Calculated results with some random noise added

monoclinic HfO2, W-La pair (W_{Hf}–La_{Hf}) / approximate hybrid DFT (HSE06) / binding energy of the complex ((La_{Hf}-W_{Hf})× from La_{Hf}′ + W_{Hf}•, energy cost of separating the pair): 0.59 eV